Estimated by a model fitted to DFT

Q: What does surrogate r2SCAN+rVV10 give for Au(111) on top of Ni₂Ge(100)?
A: The work of separation is 2.23 J/m2.